Machine-learning estimates, not calculations

With ML-predicted r2SCAN+rVV10, we obtain for the CsPbBr3(010) [Pnma]/LaCuOSe(100) [P4/nmm] interface a work of separation of 0.7 J/m².
Calculations on the AlSb(110) [F-43m]/AgGaTe2(101) [I-42d] interface with ML-predicted r2SCAN+rVV10 yield a work of separation of 0.7 J/m².
With ML-predicted r2SCAN+rVV10, we obtain for the Ir(110) [Fm-3m]/CuGaO2(01-12) [R-3m] interface (remark: this method failed a lab check: work of separation) a work of separation of 2 J/m².
With ML-predicted r2SCAN+rVV10, we obtain for the Zr5Al3C(10-10) [P63/mcm]/ScF3(100) [Pm-3m] interface (remark: this method failed a lab check: work of separation) a work of separation of 0.9 J/m².
Calculations on the CaTi2O4(010) [Cmcm]/Mg2Si(111) [Fm-3m] interface with ML-predicted r2SCAN+rVV10 (remark: this method failed a lab check: work of separation) yield a work of separation of 1.2 J/m².
With ML-predicted r2SCAN+rVV10, we obtain for the LaTe(100) [Fm-3m]/YPt3(100) [Pm-3m] interface a work of separation of 2.9 J/m².
With ML-predicted r2SCAN+rVV10, we obtain for the CoAl(110) [Pm-3m]/Mo(100) [Im-3m] interface a work of separation of 4.3 J/m².
Calculations on the LiPb(11-20) [R-3m]/W5Si3(110) [I4/mcm] interface with ML-predicted r2SCAN+rVV10 yield a work of separation of 2.1 J/m².
Calculations on the Na(100) [Im-3m]/MgAg(110) [Pm-3m] interface with ML-predicted r2SCAN+rVV10 yield a work of separation of 0.9 J/m².
With ML-predicted r2SCAN+rVV10, we obtain for the FeCo(110) [Pm-3m]/ZnWO4(110) [P2/c] interface (remark: this method failed a lab check: work of separation) a work of separation of 1.8 J/m².
Calculations on the AgMg(110)–B-terminated rhombohedral MoB2-type MoB2(0001) interface with ML-predicted r2SCAN+rVV10 (remark: this method has passed no lab check, and failed one on pairs that react) yield a work of separation of 2.5 J/m².
With ML-predicted r2SCAN+rVV10, we obtain for Fm-3m NbC(100) on P-3m1 MgCl2(0001) (remark: this method failed a lab check: work of separation) a work of separation of 0.4 J/m².
Calculations on the Zr3Te(110) [I-4]/ZrN(100) [Fm-3m] interface with ML-predicted r2SCAN+rVV10 yield a work of separation of 2.9 J/m².
Calculations on P63/mmc Mg(10-11) on C2/m Ga2O3(100) with ML-predicted r2SCAN+rVV10 (remark: this method failed a lab check: work of separation) yield a work of separation of 1.3 J/m².
With ML-predicted r2SCAN+rVV10, we obtain for the Ir(001)–V-terminated 211 MAX-type V2AlC(0001) interface (remark: this method has passed no lab check, and failed one on pairs that react) a work of separation of 6.6 J/m².
With ML-predicted r2SCAN+rVV10, we obtain for the TiSb2(101) [I4/mcm]/Ag2MoO4(110) [Fd-3m] interface (remark: this method failed a lab check: work of separation) a work of separation of 1.6 J/m².
Calculations on the Ta2C(01-11) [P-3m1]/MgF2(101) [P42/mnm] interface with ML-predicted r2SCAN+rVV10 (remark: this method failed a lab check: work of separation) yield a work of separation of 1 J/m².
With ML-predicted r2SCAN+rVV10, we obtain for Fm-3m Xe(110) on P21/c As2Se3(010) a work of separation of 0.2 J/m².
With ML-predicted r2SCAN+rVV10, we obtain for the Ti(10-10) [P63/mmc]/Sn(101) [I41/amd] interface a work of separation of 3.2 J/m².
Calculations on the TiAl(101)–CuAl2-type Ta2B(101) interface with ML-predicted r2SCAN+rVV10 (remark: this method has passed no lab check, and failed one on pairs that react) yield a work of separation of 3.9 J/m².
Calculations on the TiSe2(0001) [P-3m1]/PtS2(0001) [P-3m1] interface with ML-predicted r2SCAN+rVV10 (remark: this method failed a lab check: work of separation) yield a work of separation of 0.4 J/m².
Calculations on the MnIr(110) [P4/mmm]/Li2Te(111) [Fm-3m] interface with ML-predicted r2SCAN+rVV10 (remark: this method failed a lab check: work of separation) yield a work of separation of 1.2 J/m².
With ML-predicted r2SCAN+rVV10, we obtain for the ZnGa2Te4(100) [I-4]/PrOCl(001) [P4/nmm] interface a work of separation of 0.2 J/m².
With ML-predicted r2SCAN+rVV10, we obtain for the Ir(111)–rock salt-type NbN(110) interface (remark: this method has passed no lab check, and failed one on pairs that react) a work of separation of 4.1 J/m².
Calculations on I41md NbP(103) on P-3m1 SiTe2(10-10) with ML-predicted r2SCAN+rVV10 yield a work of separation of 1.1 J/m².
With ML-predicted r2SCAN+rVV10, we obtain for Fm-3m VN(100) on P42/mnm SnO2(101) (remark: this method failed a lab check: work of separation) a work of separation of 2 J/m².
With ML-predicted r2SCAN+rVV10, we obtain for the Ba2Nb5O9(001) [P4/mmm]/Zn3P2(001) [P42/nmc] interface (remark: this method failed a lab check: work of separation) a work of separation of 0.9 J/m².
With ML-predicted r2SCAN+rVV10, we obtain for the Ta2N(0001) [P-31m]/WSi2(001) [I4/mmm] interface a work of separation of 4.9 J/m².
With ML-predicted r2SCAN+rVV10, we obtain for R32 Ni3S2(01-12) on Cmc21 MoP2(111) a work of separation of 2.6 J/m².
With ML-predicted r2SCAN+rVV10, we obtain for Fd-3m Si(111) on Cmc21 Rb2Se3(110) a work of separation of 0.8 J/m².
With ML-predicted r2SCAN+rVV10, we obtain for the NbGa3(112) [I4/mmm]/InPO4(011) [Cmcm] interface (remark: this method failed a lab check: work of separation) a work of separation of 1.4 J/m².
With ML-predicted r2SCAN+rVV10, we obtain for the BiCuS2(001) [Pnma]/RbHoS2(10-14) [R-3m] interface a work of separation of 0.5 J/m².